Machine-learning estimates, not calculations

With estimated r2SCAN+rVV10, we obtain for a RbF(100) (Fm-3m)/CdS(100) (F-43m) stack a W_sep of 0.53 J m⁻².
With estimated r2SCAN+rVV10, we obtain for a Hf2S(0001) (P63/mmc)/Sn(110) (I41/amd) stack a W_sep of 3 J m⁻².
Calculations on Fd-3m NdPt2(110) on Im-3m W(110) with estimated r2SCAN+rVV10 yield a W_sep of 4.15 J m⁻².
Calculations on a RbBr(110) (Fm-3m)/LaFeO3(100) (Pnma) stack with estimated r2SCAN+rVV10 yield a W_sep of 0.42 J m⁻².
Calculations on an In(001) (I4/mmm)/FeSi(100) (P213) stack with estimated r2SCAN+rVV10 (remark: this method failed a lab check: work of separation) yield a W_sep of 2.25 J m⁻².
With estimated r2SCAN+rVV10, we obtain for a WN(10-12) (P-6m2)/CuBr(110) (F-43m) stack (remark: this method failed a lab check: work of separation) a W_sep of 1.7 J m⁻².
Calculations on P63/mmc Ta2AlC(0001) on P63/mmc SrAgP(10-10) with estimated r2SCAN+rVV10 (remark: this method failed a lab check: work of separation) yield a W_sep of 2.51 J m⁻².
With estimated r2SCAN+rVV10, we obtain for P6/mmm TiB2(0001) on I41/a AgTcO4(101) (remark: this method failed a lab check: work of separation) a W_sep of 5.13 J m⁻².
Calculations on a Sn(100) (I41/amd)/CoAl2O4(111) (Fd-3m) stack with estimated r2SCAN+rVV10 (remark: this method failed a lab check: work of separation) yield a W_sep of 1.01 J m⁻².
Calculations on Pm-3m ZrIr3(110) on Fm-3m Pd(100) with estimated r2SCAN+rVV10 yield a W_sep of 4.56 J m⁻².
With estimated r2SCAN+rVV10, we obtain for a RbLaO2(10-14) (R-3m)/NaTmS2(10-14) (R-3m) stack a W_sep of 1.21 J m⁻².
Calculations on an Au(110) (Fm-3m)/BaCu2S2(100) (Pnma) stack with estimated r2SCAN+rVV10 (remark: this method failed a lab check: work of separation) yield a W_sep of 1.78 J m⁻².